Estimated by a model fitted to DFT

Crystal	Symmetry	Case	Method	Remark	Result
AsGa	-	substitutional fluorine on the arsenic site adjacent to substitutional copper on the gallium site	ML-predicted HSE06 hybrid DFT	-	Eb (positive if bound) for Cu_Ga²⁻ + F_As⁰ -> (Cu_Ga–F_As)²⁻ 0.82 eV
diamond-cubic Ge	Fd-3m	N on Ge's site next to interstitial Ni	ML-HSE06 hybrid DFT	-	Eb (positive if bound) for N_Ge⁻ + Ni_i⁰ -> (N_Ge–Ni_i)⁻ 0.79 eV
low quartz (O2Si)	-	substitutional copper on the silicon site adjacent to substitutional barium on the silicon site	ML-HSE06 hybrid DFT	shallow levels aren't counted	transition level ε(0/+) measured from the VBM 1.3 eV
monoclinic HfO2	#14	interstitial cobalt adjacent to an oxygen monovacancy	surrogate HSE06 hybrid DFT	-	Eb (positive if bound) for neutral pair from neutral constituents 0.98 eV
GaN	-	interstitial iron adjacent to interstitial fluorine	ML-predicted HSE06 hybrid DFT	-	Eb (positive if bound) for F_i⁻ + Fe_i⁰ -> (F_i–Fe_i)⁻ 0.47 eV
GaP	-	antimony hopping between interstitial positions, 2+ charge state	ML-HSE06 hybrid DFT	-	migration barrier 1.23 eV
tetragonal rutile O2Sn	-	interstitial nitrogen adjacent to substitutional iron on the tin site	ML-HSE06 hybrid DFT	shallow levels aren't counted	transition level ε(−/0) measured from the VBM 2.53 eV
monoclinic O2Zr	#14	diffusion of oxygen-site silicon via oxygen vacancies, monoclinic, 2+ charge state	ML-predicted r2SCAN meta-GGA	-	migration barrier 2.52 eV
beta-Ga2O3	-	substitutional zirconium on the gallium site adjacent to substitutional tellurium on the oxygen site	ML-HSE06 hybrid DFT	shallow levels aren't counted	transition level ε(+/3+) measured from the VBM 1.32 eV
cubic C	#227	interstitial nickel adjacent to a substitutional beryllium impurity	estimated HSE06 hybrid DFT	-	Eb (positive if bound) for Be_C⁰ + Ni_i⁺ -> (Be_C–Ni_i)⁺ 3.6 eV
Cu2O	Pn-3m	Hf migration by the interstitial mechanism, cuprite, charge +4	estimated r2SCAN meta-GGA	-	migration barrier 1.1 eV
β-CSi	-	substitutional antimony on the carbon site adjacent to substitutional silver on the carbon site	surrogate HSE06 hybrid DFT	shallow levels aren't counted	transition level ε(2−/−) measured from the VBM 1.88 eV
hexagonal La2O3	#164	oxygen self-interstitial adjacent to interstitial copper	ML-estimated HSE06 hybrid DFT	-	Eb (positive if bound) for Cu_i⁺ + O_i²⁻ -> (Cu_i–O_i)⁻ 0.68 eV
SeZn	-	interstitial copper adjacent to substitutional chlorine on the selenium site	ML-predicted HSE06 hybrid DFT	shallow levels aren't counted	transition level ε(0/2+) measured from the VBM 1.8 eV
TeZn	-	helium hopping between interstitial positions, neutral charge state	ML-estimated r2SCAN meta-GGA	-	migration barrier 0.66 eV
hexagonal GeO2	-	interstitial potassium adjacent to substitutional silicon on the germanium site	ML-estimated HSE06 hybrid DFT	shallow levels aren't counted	transition level ε(−/+) measured from the VBM 4.69 eV